Estimated by a model fitted to DFT

| compound | symmetry | case | functional | remark | result |
|---|---|---|---|---|---|
| GaAs | - | complex formed by an In substitutional on Ga and O in an interstitial position | ML-predicted HSE06 | - | binding energy (positive if they attract) (Fermi level at the conduction band's bottom) -0.05 eV |
| c-BAs | - | complex formed by a Si substitutional on As and Cr in an interstitial position | ML-estimated HSE06 | - | binding energy (positive if they attract) (between neutral defects) 2.03 eV |
| Si | - | complex formed by F in an interstitial position and H in an interstitial position | ML-estimated HSE06 | - | binding energy (positive if they attract) (Fermi level at the valence band's top) -0.03 eV |
| m-HfO2 | - | complex formed by a Mg substitutional on Hf and a Si substitutional on O | ML-predicted HSE06 | - | binding energy (positive if they attract) (Mg_Hf(-2) + Si_O(0) → Mg_Hf–Si_O(-2)) 0.81 eV |
| β-Ga2O3 | - | complex formed by a Te substitutional on O and Cr in an interstitial position | ML-predicted HSE06 | shallow levels aren't counted | transition level above valence band (+5/+4) 0.98 eV |
| h-BN | P6_3/mmc | complex formed by a C substitutional on B and a Sc substitutional on B | ML-HSE06 | shallow levels aren't counted | transition level above valence band (+1/0) 3.65 eV |
| 4H-SiC | - | complex formed by a Mg substitutional on Si and a Si antisite on the C site | ML-estimated HSE06 | shallow levels aren't counted | transition level above valence band (+3/+2) 0.17 eV |
| InGaZnO4 | P2/m | complex formed by a Be substitutional on In and a Mg substitutional on Zn, ordered alloy phase | ML-HSE06 | shallow levels aren't counted | transition level above valence band (0/-1) 0.79 eV |
| θ-Al2O3 | - | complex formed by a B substitutional on Al and a Zr substitutional on Al | ML-HSE06 | - | binding energy (positive if they attract) (B_Al(0) + Zr_Al(+1) → B_Al–Zr_Al(+1)) 0.25 eV |
| 2H-MoS2 | P6_3/mmc | complex formed by a La substitutional on Mo and a Re substitutional on Mo | ML-HSE06 | - | binding energy (positive if they attract) (La_Mo(-1) + Re_Mo(+1) → La_Mo–Re_Mo(0)) 0.53 eV |
| HfZrO4 | Pc | complex formed by a S substitutional on O and a Sc substitutional on Hf, ordered alloy phase | surrogate HSE06 | - | binding energy (positive if they attract) (Fermi level at the conduction band's bottom) 0.12 eV |
| α-quartz SiO2 | - | complex formed by a Li substitutional on Si and a Sb substitutional on Si | ML-predicted HSE06 | shallow levels aren't counted | transition level above valence band (-2/-4) 7 eV |
| β-Si3N4 | P6_3/m | complex formed by an Al substitutional on Si and an O substitutional on N | ML-predicted HSE06 | - | binding energy (positive if they attract) (Al_Si(-1) + O_N(+1) → Al_Si–O_N(0)) 1.3 eV |
| AlAs | - | complex formed by a Be substitutional on Al and Na in an interstitial position | ML-HSE06 | - | binding energy (positive if they attract) (Be_Al(-1) + Na_i(+1) → Be_Al–Na_i(0)) 0.51 eV |
| zinc-blende ZnS | F-43m | complex formed by a S monovacancy and Ni in an interstitial position | surrogate HSE06 | - | binding energy (positive if they attract) (v_S(+2) + Ni_i(+1) → v_S–Ni_i(+3)) -0.57 eV |
| rutile GeO2 | - | Sb hopping between interstitial positions, 5+ charge state | estimated r²SCAN | - | migration barrier 1.96 eV |
| orthorhombic Si2N2O | - | Se hopping between interstitial positions, 2- charge state | ML-predicted r²SCAN | - | migration barrier 0.87 eV |
| C | Fd-3m | Co on C's site next to interstitial C | ML-HSE06 | - | binding energy (positive if they attract) (Co_C(-1) + C_i(-1) → Co_C–C_i(-2)) 3.27 eV |
| wurtzite AlN | P63mc | As on N's site next to N on Al's site | ML-predicted HSE06 | shallow levels aren't counted | transition level above valence band (+2/+1) 1.44 eV |
| ZnSe | - | vacancy-assisted diffusion of substitutional Sn on Zn sites, 2- charge state | ML-predicted HSE06 | - | migration barrier 1.65 eV |
| CdTe | - | complex formed by a B substitutional on Cd and a Hf substitutional on Cd | surrogate HSE06 | - | binding energy (positive if they attract) (B_Cd(+1) + Hf_Cd(0) → B_Cd–Hf_Cd(+1)) 0.18 eV |
| GaN | - | complex formed by a Fe substitutional on Ga and a Na substitutional on Ga | ML-HSE06 | shallow levels aren't counted | transition level above valence band (-1/-2) 1.32 eV |
| diamond-cubic Ge | Fd-3m | I on Ge's site next to a vacancy of Ge | ML-estimated HSE06 | - | binding energy (positive if they attract) (between neutral defects) 3.85 eV |
| monoclinic ZrO2 | - | complex formed by a Hf substitutional on Zr and a Sb substitutional on Zr | estimated HSE06 | - | binding energy (positive if they attract) (between neutral defects) -0.01 eV |
| cuprite Cu2O | - | complex formed by a Mo substitutional on Cu and an O monovacancy | ML-HSE06 | - | binding energy (positive if they attract) (Fermi level at the valence band's top) 0.08 eV |
| C-type Sc2O3 | - | complex formed by a N substitutional on O and Mn in an interstitial position | surrogate HSE06 | shallow levels aren't counted | transition level above valence band (+7/+6) 0.48 eV |
| hexagonal La2O3 | P-3m1 | complex formed by a Ga substitutional on La and Cr in an interstitial position | ML-HSE06 | shallow levels aren't counted | transition level above valence band (0/-2) 4.28 eV |
| HfSiO4 | I4_1/amd | complex formed by a B substitutional on Si and Be in an interstitial position | surrogate HSE06 | - | binding energy (positive if they attract) (B_Si(-1) + Be_i(0) → B_Si–Be_i(-1)) 0.39 eV |
| CaF2 | Fm-3m | complex formed by a Br substitutional on F and a F monovacancy | ML-predicted HSE06 | - | binding energy (positive if they attract) (Br_F(+1) + v_F(+1) → Br_F–v_F(+2)) 0.39 eV |
| 2H-WSe2 | - | complex formed by a B substitutional on W and a Sn substitutional on W | ML-estimated HSE06 | shallow levels aren't counted | transition level above valence band (0/-1) 0.25 eV |
| MgO | - | complex formed by a La substitutional on Mg and a Te substitutional on O | ML-predicted HSE06 | shallow levels aren't counted | transition level above valence band (+5/+4) 0.06 eV |
| cubic Y2O3 | Ia-3 | F on O's site next to interstitial C | ML-estimated HSE06 | - | binding energy (positive if they attract) (F_O(-1) + C_i(-2) → F_O–C_i(-3)) 0.68 eV |